Calculated results with some random noise added

Crystal  Space group  System  Method  Remark  Result
GaN  -  vacancy-mediated arsenic diffusion on the nitrogen sublattice, q=+1  approximate DFT-r2SCAN  -  migration barrier in all three dimensions 4.1 eV
CaF$_{2}$  Fm$\bar{3}$m, No. 225  cobalt hopping between interstitial positions, fluorite-type, q=+2, unpaired electrons: 3  approximate DFT-r2SCAN  By the program's test, r2SCAN's top is a crossing of two electronic states, and not a smooth saddle  migration barrier in all three dimensions 2.63 eV
Ga$_{2}$O$_{3}$  C2/m, No. 12  copper hopping between interstitial positions, β-phase, q=+1  approximate DFT-HSE06  -  migration barrier height along [0 1 0] 0.2 eV
Si  Fd-3m  Mg migration by the interstitial mechanism, diamond-cubic, charge +2  approximate DFT-r2SCAN  -  migration barrier in all three dimensions 1.27 eV
ZnS  F$\bar{4}$3m, No. 216  nickel hopping between interstitial positions, zinc-blende, q=0  approximate DFT-r2SCAN  -  migration barrier in all three dimensions 0.92 eV
Al  -  vacancy-mediated copper diffusion on the aluminum sublattice  approximate DFT-r2SCAN  -  migration barrier in all three dimensions 0.95 eV
LaAlO3  R-3c  Mg migration by the interstitial mechanism, rhombohedral, charge +2  approximate DFT-r2SCAN  2 of the search's elastic bands or relaxations gave no result, which could hide a lower path  migration barrier in all three dimensions 0.76 eV
ZrO2  P21/c  C migration by the interstitial mechanism, monoclinic, charge +4  approximate DFT-r2SCAN  -  migration barrier height along [0 0 1] 0.54 eV
HfO$_{2}$  P2$_{1}$/c, No. 14  gold hopping between interstitial positions, monoclinic, q=+3  approximate DFT-r2SCAN  -  migration barrier in all three dimensions 3.23 eV
LiTaO$_{3}$  R3c, No. 161  nitrogen hopping between interstitial positions, rhombohedral, q=-3  approximate DFT-HSE06  -  migration barrier in all three dimensions 1.2 eV
Nb  -  vacancy-mediated cobalt diffusion on the niobium sublattice  approximate DFT-r2SCAN  -  migration barrier in all three dimensions 1.48 eV
WSe2  P63/mmc  Co migration by the interstitial mechanism, bulk 2H, charge 0, unpaired electrons: 1  approximate DFT-r2SCAN  At the lowest form or the saddle a carrier is only weakly bound, and spreads over much of the supercell  migration energy for two-dimensional diffusion in the (0 0 1) plane 0.55 eV
MgO  -  carbon hopping between interstitial positions, q=0, unpaired electrons: 2  approximate DFT-HSE06  -  migration barrier in all three dimensions 3.11 eV
Y$_{3}$Al$_{5}$O$_{12}$  Ia$\bar{3}$d, No. 230  sulfur hopping between interstitial positions, garnet, q=+2  approximate DFT-r2SCAN  -  migration barrier in all three dimensions 0.52 eV
AlAs  -  nitrogen hopping between interstitial positions, q=-1  approximate DFT-r2SCAN  -  migration barrier in all three dimensions 1.68 eV
TiO$_{2}$  I4$_{1}$/amd, No. 141  silver hopping between interstitial positions, anatase, q=+1  approximate DFT-r2SCAN  -  migration barrier in all three dimensions 1.06 eV
Al2O3  C2/m  Cu migration by the interstitial mechanism, θ-phase, charge +1  approximate DFT-HSE06  -  migration barrier height along [0 1 0] 0.08 eV
Ge  Fd-3m  H migration by the interstitial mechanism, diamond-cubic, charge -1  approximate DFT-r2SCAN  -  migration barrier in all three dimensions 0.28 eV
GeO$_{2}$  P3$_{1}$21, No. 152  vacancy-mediated nitrogen diffusion on the oxygen sublattice, α-quartz, q=+1  approximate DFT-r2SCAN  r2SCAN's barrier changed by -0.34 eV from the smaller supercell to the larger, so it may not be converged in the cell's size; In r2SCAN a form with the empty site further from the guest, or the host further rearranged, lies up to 1.4 eV below the lowest compact form; The r2SCAN search in 243 sites also met a path whose top is at only about 2.0 eV  migration barrier in all three dimensions 2.75 eV
GaAs  -  vacancy-mediated zinc diffusion on the gallium sublattice, q=-4  approximate DFT-HSE06  The guest and the vacancy have formal charges of one sign, so they may repel, and be kept together only by the definition  migration barrier in all three dimensions 2.03 eV
InP  F-43m  Ca migration by the vacancy mechanism, zinc-blende, on In's site, paired with a vacancy of In, charge -4  approximate DFT-HSE06  The guest and the vacancy have formal charges of one sign, so they may repel, and be kept together only by the definition  migration barrier in all three dimensions 1.75 eV
ZnO  P63mc  Sc migration by the vacancy mechanism, wurtzite, on Zn's site, paired with a vacancy of Zn, charge -1  approximate DFT-r2SCAN  -  migration energy for two-dimensional diffusion in the (0 0 1) plane 0.78 eV
SiO$_{2}$  P3$_{2}$21, No. 154  beryllium hopping between interstitial positions, α-quartz, q=+2  approximate DFT-r2SCAN  -  migration barrier height along [0 0 1] 0.11 eV
C  Fd$\bar{3}$m, No. 227  gold hopping between interstitial positions, diamond-cubic, q=-1  approximate DFT-r2SCAN  -  migration barrier in all three dimensions 6.89 eV
ordered Hf$_{0.5}$Zr$_{0.5}$O$_{2}$  Pc, No. 7  sulfur hopping between interstitial positions, ordered ferroelectric, q=-2  approximate DFT-HSE06  In r2SCAN a form with the displaced host atom further from the guest, or the host further rearranged, lies up to 0.2 eV below the lowest compact form  migration energy for two-dimensional diffusion in the (0 1 0) plane 1.09 eV
La$_{2}$O$_{3}$  P$\bar{3}$m1, No. 164  vacancy-mediated gallium diffusion on the lanthanum sublattice, hexagonal, q=-3  approximate DFT-r2SCAN  -  migration energy for two-dimensional diffusion in the (0 0 1) plane 1.37 eV
YF$_{3}$  Pnma, No. 62  vacancy-mediated oxygen diffusion on the fluorine sublattice, orthorhombic, q=0  approximate DFT-HSE06  -  migration barrier in all three dimensions 0.81 eV
SiC  P6$_{3}$mc, No. 186  vacancy-mediated sulfur diffusion on the silicon sublattice, 4H, q=-2  approximate DFT-r2SCAN  -  migration energy for two-dimensional diffusion in the (0 0 1) plane 4.12 eV